A fitted model's guesses

When Sc2AlC [P63/mmc] is calculated with ML-r²SCAN, the bulk resistivity at room temperature is 37.5 micro-ohm cm.